Approximate values from a learned model for known or invented materials.

[ML-r²SCAN+rVV10] tetragonal Na₄GeS₄ (P-42₁c): estimated VBM–CBM gap = 2.96 eV
[ML-r2SCAN] melt-quenched amorphous (HfO₂)₀.₆₂₂(BaO)₀.₂₆₇(Ta₂O₅)₀.₁₁₁ (remark: a learned potential made the glass): DC dielectric constant = 16.6
[ML-r²SCAN with HSE06 band edges] MgAg deposited on β-Ga₂O₃(001) (remark: this method failed a lab check): electron Schottky barrier = 0.01 eV
[ML-HSE06] orthorhombic AgCeCsS₃ (Cmcm): estimated VBM–CBM gap = 1.91 eV
[ML-r²SCAN with HSE06 band edges] Y₃Au₂ deposited on Ge(110) (remark: this method failed a lab check): electron Schottky barrier = 0.54 eV
[ML-r²SCAN+rVV10 with HSE06 band edges] tetragonal WCu₂S₄ (I-42m), point defect N(S) (remark: further charges may be stable): (0/-1) charge transition level above the VBM = 0.92 eV
[ML-r2SCAN] orthorhombic AgCaSr₂Ba (Pmm2): bulk elastic modulus = 15.0 GPa
[ML-r²SCAN with hybrid band edges] GaN channel with an amorphous Te₀.₉Be₀.₁O₁.₉ dielectric (remark: a learned potential made the glass; this method failed a lab check): conduction band offset (Te₀.₉Be₀.₁O₁.₉ relative to GaN) = 0.99 eV